Approximate values: calculated results with some random noise added.

For a system consisting of a cubic SnTe (110)/palmierite-type Sr3V2O8 (01-12) stack, the approximate r²SCAN+rVV10 with HSE06 band edges ΔE_c (film relative to the substrate) is about -1.37 eV.
For R-3c TeO3(10-11) on Fm-3m PbS(100), we find the approximate r²SCAN+rVV10 with HSE06 band edges ΔE_c (film relative to the substrate) to be -0.46 eV.
The approximate r²SCAN+rVV10 with HSE06 band edges ΔE_c (film relative to the substrate) for a rhombohedral MoS2 (0001)/tetragonal Cu2HgSiTe4 (103) stack is about -0.1 eV.
Approximate r²SCAN+rVV10 with HSE06 band edges puts the ΔE_c (film relative to the substrate) for a tetragonal Si3Ge (112) [diamond structure (110)]/cubic ZnAl2O4 (110) stack at -1.6 eV.
Applied to a cubic ZnTe (110)/rhombohedral MgTiO3 (10-14) stack, approximate r²SCAN+rVV10 with HSE06 band edges gives the ΔE_c (film relative to the substrate) as about 0.34 eV.
For the ΔE_c (film relative to the substrate) for an orthorhombic Zn2SnO4 (011) [spinel (111)]/chalcopyrite MgGeP2 (100) stack, the approximate r²SCAN+rVV10 with HSE06 band edges value is about 0.2 eV.
Applied to a cubic RbH (100)/rhombohedral LaCuO2 (01-12) stack, approximate r²SCAN+rVV10 with HSE06 band edges gives the ΔE_c (film relative to the substrate) as about 0.3 eV.
The ΔE_c (film relative to the substrate) obtained with approximate r²SCAN+rVV10 with HSE06 band edges for a hexagonal AlN (11-20)/rhombohedral ScBO3 (10-11) stack is about 1.46 eV.
If you need the ΔE_c (film relative to the substrate) for a rhombohedral GeSb2Te4 (0001)/tetragonal HgI2 (001) stack, approximate r²SCAN+rVV10 with HSE06 band edges gives about 0.0 eV.
Approximate r²SCAN+rVV10 with HSE06 band edges | an orthorhombic V2MoO8 (010)/orthorhombic Zn2SnO4 (001) [spinel (100)] stack | ΔE_c (film relative to the substrate) | about -1.4 eV
For the ΔE_c (film relative to the substrate) for a tetragonal Hg2GeSe4 (001)/cubic NaCl (100) stack, the approximate r²SCAN+rVV10 with HSE06 band edges value is about -3.0 eV.
Note on P42/m PdS(001) on F-43m SiC(110): ΔE_c (film relative to the substrate) with approximate r²SCAN+rVV10 with HSE06 band edges is about -0.8 eV.
Property: ΔE_c (film relative to the substrate); system: R-3m CuAlO2(01-12) on P212121 BaGeO3(001); approximate r²SCAN+rVV10 with HSE06 band edges value: 0.3 eV.
[approximate r²SCAN+rVV10 with HSE06 band edges] The ΔE_c (film relative to the substrate) for an orthorhombic AlInN2 (100) [wurtzite (11-20)]/orthorhombic P (010) stack is 1.01 eV.
For an orthorhombic perovskite BaTiO3 (010)/tetragonal CuAlSe2 (110) stack, the ΔE_c (film relative to the substrate) at the approximate r²SCAN+rVV10 with HSE06 band edges level of theory is about -1.37 eV.
The approximate r²SCAN+rVV10 with HSE06 band edges prediction for the ΔE_c (film relative to the substrate) of an antiferroelectric PbZrO3 (001)/tetragonal CaHI (001) stack is 0.87 eV.
The ΔE_c (film relative to the substrate) that approximate r²SCAN+rVV10 with HSE06 band edges assigns to a hexagonal ScAl3C3 (0001)/monoclinic Ta2O5 (100) stack is about 0.66 eV.
